Estimated by a model fitted to DFT

ML-estimated r2SCAN+rVV10 predicts that the tetragonal TiAlN$_2$(001) [rock salt (100)]/cubic FeCo(110) interface has a work of separation per unit area of 3 J/m^2.
ML-estimated r2SCAN+rVV10 predicts that the cubic TmAu(110)/tetragonal Cu$_2$ZnSiTe$_4$(110) interface (remark: this method failed a lab check: work of separation) has a work of separation per unit area of 1.6 J/m^2.
ML-estimated r2SCAN+rVV10 gives the tetragonal MoSi$_2$(110)/hexagonal ThIr$_5$(0001) interface a work of separation per unit area of 5.3 J/m^2.
ML-estimated r2SCAN+rVV10 predicts that the cubic Fe(110)/hexagonal Pm(0001) interface has a work of separation per unit area of 3.4 J/m^2.